README: all listed values are machine-learned estimates of what the stated method would give and should not be cited as calculations or measurements. Some random noise has been added.

Here the defect-defect binding energy for a pair of adjacent defects in BAs comprising one W atom in an interstitial position and an empty B lattice site (remark: all defects neutral) is given by ML-HSE06 as 3.2 eV.
The pair binding energy (neutral charge states, negative if unbound) for Zn substituting for Mo in the first coordination shell of one Sc atom in an interstitial position in MoS2 (P63/mmc), according to ML-HSE06, is 3.1 eV.
Density functional theory with ML-HSE06 puts the pair binding energy (neutral charge states, negative if unbound) for Cl at a site normally held by O and a single Pt interstitial on neighbouring sites in rutile TiO2 at 0.0 eV.
In the case of a single Fe atom replacing In and an interstitial Sc atom side by side in InGaAs2 (P-4m2), the binding energy (energy released when two neutral defects form a neutral pair) from ML-HSE06 is 1.1 eV.
Property: neutral complex binding energy; system: the nearest-neighbour configuration of a vacancy on the Cu sublattice and one Mg atom in place of a host Cu atom in Cu2O; ML-HSE06 value: about 3.2 eV.
With ML-HSE06, the defect binding energy (pair and separate parts all uncharged, positive means bound) for S substituting for Se and N on the Se sublattice side by side in monolayer MoSe2 is 0.6 eV.
The entry for interstitial Cl and the Cl_O substitutional defect on neighbouring sites in SnO (P4/nmm) records the ML-HSE06 pair dissociation energy (energy needed to split the neutral pair into isolated neutral defects) as 0.43 eV.
In ML-HSE06, the defect-pair binding energy associated with the nearest-neighbour pair of one vanadium atom in place of a host In atom and O at an interstitial site in InP (remark: all defects neutral) is 1.52 eV.
ML-HSE06 puts the pair binding energy for a single Li interstitial with an interstitial Ag atom as its nearest neighbour in AlAs (F-43m) (remark: all defects neutral) at 0.45 eV.
Checked the ML-HSE06 defect-pair binding energy (all species neutral, positive for attraction) for the first-neighbour pair formed by Ti at an interstitial site and substitutional Cl on the Sb site in zinc-blende GaSb and got 1.0 eV.
Going by ML-HSE06, the binding energy (cost of moving the two defects far apart, all species neutral) for the first-neighbour pair formed by the Se-on-N substitution and substitutional Sc on the Ga site in GaN should be 0.9 eV.
Result for the Ca_Zr substitutional defect and interstitial vanadium side by side in zircon, ZrSiO4, ML-HSE06 level, pair dissociation energy (energy needed to split the neutral pair into isolated neutral defects): 7.0 eV.
For reference, the ML-HSE06 binding energy (energy released when two neutral defects form a neutral pair) for the 1NN complex of the Zn_i defect with interstitial Mo in ZrO2 is about 0.2 eV.
